Predictions of a model fitted to DFT for possibly hypothetical materials (not simulated directly).

Formula & Symmetry & Method & Shear modulus [GPa] \\
\hline
tetragonal Zn2Ni9V & P4/mmm & ML-r2SCAN & 95 \\
trigonal TiHfP2 & P-3m1 & ML-r2SCAN & 91 \\